Estimates, from a fitted model

Columns: ML-estimated volume per atom V₀ [Å^3]; ML-estimated formation enthalpy per atom [eV/at.]; ML-estimated Debye temperature [K]; ML-estimated maximum zone-centre phonon frequency [cm⁻¹]
tantalum yttrium germanide TaY$_{2}$Ge = 23.6 -0.58 271 217
SnPd$_{2}$C$_{2}$Cl$_{2}$ = 20.0 -0.25 186 1399
BeAg₂SnS₄ (I-4) = 20.9 -0.53 257 541
potassium barium aluminum oxide KBaAlO$_{3}$ = 16.65 -3.0 363 792
samarium calcium lutetium oxide Sm$_{2}$Ca$_{2}$Lu$_{2}$O = 28.8 -1.0 201 281
manganese vanadium bismuth oxide MnVBi$_{2}$O$_{6}$ = 13.31 -1.8 299 707
rubidium ytterbium selenide Rb$_{3}$YbSe$_{3}$ = 35.6 -1.6 150 188
calcium vanadium tantalum oxide Ca$_{2}$VTaO$_{6}$ = 11.64 -3.2 504 796
Co3ScN2 = 10.43 -0.62 477 644
HgH5C7IClO2 = 14.07 -0.18 179 3287
Ca$_{2}$LaCoGeH$_{5}$ = 14.04 -0.61 393 1110
monoclinic CrH$_{5}$C$_{6}$BrI$_{2}$O$_{4}$ (P2$_{1}$/c, #14) = 16.37 -0.54 199 3168
orthorhombic Sr$_{3}$GeCl$_{2}$ (Fddd, #70) = 31.5 -1.8 249 193
BaBe$_{2}$P$_{2}$O$_{8}$ = 11.84 -3.1 509 1234
Li$_{16}$Nb$_{2}$P$_{8}$O = 15.23 -0.9 476 536
Hf$_{2}$Na$_{3}$H$_{4}$N$_{5}$ = 12.20 -0.77 337 2709
EuS2 = 21.6 -1.8 270 336
tetragonal NaAlSiS$_{4}$ (I-4, #82) = 22.8 -1.2 292 565
Pr2CuO (P4/nmm) = 21.3 -1.5 223 309
lanthanum iridium bromide La$_{6}$IrBr$_{10}$ = 34.5 -2.0 153 215
YH5S2O8 = 10.86 -1.6 345 2613
Na$_{5}$TiInMo$_{2}$O$_{12}$ = 13.59 -2.3 384 908
rhombohedral barium tantalum nitride BaTaN$_{2}$ (R-3m, #166) = 15.78 -1.3 308 701
rubidium iron oxide Rb$_{3}$Fe$_{2}$O$_{4}$ = 18.83 -1.7 270 675